Task: estimate the ML-r2SCAN with HSE06 band edges result for Ga2AsP(001) contacted by LaZn4 (remark: this method failed a lab check).
Answer: electron injection barrier 0.82 eV

Task: estimate the ML-DFT (PBEsol) result for a neutral nitrogen vacancy in YN (space group Fm-3m, #225) (N-rich growth conditions).
Answer: formation energy 3.01 eV

Task: estimate the ML-r2SCAN meta-GGA result for Zr4AgZn5 (space group P4/mmm, #123).
Answer: shear elastic modulus 41.6 GPa

Task: estimate the ML-r2SCAN meta-GGA result for InAlAs2(001) contacted by zirconium carbide.
Answer: γ_int 0.43 J m-2

Task: estimate the ML-r2SCAN+rVV10 with HSE06 band edges result for gallium(010)/antifluorite-type lithium oxide (110).
Answer: electron injection barrier 3.26 eV

Q: What does ML-r2SCAN meta-GGA give for Cs5Se2I (space group I4/mcm)?
A: The K0 is 11.5 GPa.

Task: estimate the ML model of a dielectric-dependent hybrid + spin-orbit coupling result for β-Al1.25In0.5Ga0.25O3/β-Al0.75In0.5Ga0.75O3 on β-Al0.5In0.25Ga1.25O3(010) (remark: this method failed a lab check).
Answer: conduction-band offset (β-Al0.75In0.5Ga0.75O3 minus β-Al1.25In0.5Ga0.25O3) -0.44 eV

Q: What does ML-r2SCAN meta-GGA give for the (21-30) La4AlN3 surface (space group P6_3/mmc, #194)?
A: The specific surface energy is 0.83 J m-2.

Q: What does ML-r2SCAN meta-GGA give for Pb3Ag in contact with hafnium oxide, interfacial oxygen 2 nm⁻² (remark: a learned potential made the glass)?
A: The work of separation with slabs frozen at the interface geometry is 1.54 J m-2.

Q: What does ML-r2SCAN meta-GGA give for amorphous Zn41Ge31Hf20Al8 oxide (remark: a learned potential made the glass)?
A: The ε(0) is 12.4.

Task: estimate the ML-r2SCAN meta-GGA result for the (10-2) Cu8Au3 surface (space group C2/m, #12).
Answer: specific surface energy 1.36 J m-2

Task: estimate the ML-r2SCAN+rVV10 with HSE06 band edges result for a calcium(111)/ε-GaSe(0001) Schottky contact (remark: this method failed a lab check).
Answer: electron injection barrier 1.02 eV

Q: What does ML-HSE06 + spin-orbit coupling give for the Al0.125Ga0.875N–Mg0.3125Zn0.6875O heterointerface on a (0001) ZnO substrate (remark: this method failed a lab check)?
A: The valence-band offset (Al0.125Ga0.875N minus Mg0.3125Zn0.6875O) is 0.19 eV.

Q: What does ML-r2SCAN+rVV10 give for (TeO2)0.87(SiO2)0.13 glass (remark: a learned potential made the glass)?
A: The formation energy per atom (E_form) is -1.31 eV/atom.

Q: What does ML-HSE06 + spin-orbit coupling give for the Hg0.125Mg0.875S–In0.75Ga0.25As0.0625Sb0.9375 heterointerface on a (001) In0.8125Al0.1875P substrate (remark: this method failed a lab check)?
A: The valence-band offset (Hg0.125Mg0.875S minus In0.75Ga0.25As0.0625Sb0.9375) is -2.49 eV.

Q: What does ML-r2SCAN+rVV10 with HSE06 band edges give for platinum(100)/monolayer gallium(II) sulfide (remark: this method failed a lab check)?
A: The electron injection barrier is 1.11 eV.

Task: estimate the ML-r2SCAN with HSE06 band edges result for N-terminated diamond(100) contacted by YPt2 (remark: this method failed a lab check).
Answer: electron injection barrier 3.56 eV

Task: estimate the ML-G0W0 with spin-orbit coupling result for Ba3As2S6 (space group R3c, #161).
Answer: predicted band gap Eg 3.53 eV

Task: estimate the ML-r2SCAN+rVV10 result for Al0.82Ta0.18O1.14N0.36 glass (remark: a learned potential made the glass).
Answer: volumetric mass density 4.62 g/cm3

Task: estimate the ML-r2SCAN+rVV10 result for the Bi_Cs + Cs_Bi antisite pair in CsTi7Bi3 (space group Cm, #8) (charge: 0).
Answer: antisite pair formation energy (nearby sites) 2.05 eV

Task: estimate the ML-r2SCAN+rVV10 result for UZr8Te6 (space group Pmmn, #59).
Answer: ΔHf -0.84 eV/atom

Task: estimate the ML-r2SCAN meta-GGA result for gallium nitride (10-10) contacted by hafnium trialuminide.
Answer: γ_int 0.60 J m-2

Task: estimate the ML-r2SCAN+rVV10 result for cobalt(0001)/O-terminated delafossite-type PtCoO2(01−11) (remark: this method failed a lab check).
Answer: W_sep 2.78 J m-2

Q: What does ML-r2SCAN+rVV10 give for Si0.69Y0.31O1.507N0.225 glass (remark: a learned potential made the glass)?
A: The volumetric mass density is 3.42 g/cm3.